beta-cobaltous sulfate(001) surface
functional: an ML model of the study of adsorption in HSE06 (starting from r2SCAN's structures)
adsorption energy of H by HSE06: 0.6 eV